1. Pt2Si on top of c-BN(001): ML-r2SCAN with HSE06 band edges (remark: this method failed a lab check) electron Schottky barrier 3.29 eV
2. LaNi3 on top of SiGe(001): ML-r2SCAN with HSE06 band edges (remark: this method failed a lab check) electron Schottky barrier 0.45 eV
3. V3B2 on InAs(001): ML-r2SCAN with HSE06 band edges (remark: this method failed a lab check) electron Schottky barrier -0.36 eV
4. AuPb2 on top of GaAs(001): ML-r2SCAN with HSE06 band edges (remark: this method failed a lab check) electron Schottky barrier 0.84 eV